Output of a DFT surrogate

GdPuFe₂B₅C (#12)
functional: ML-r2SCAN meta-GGA
density: 8.65 g/cm^3

TiFeSb₂Pd₁₂ (#187)
functional: ML-r2SCAN meta-GGA
density: 11.0 g/cm^3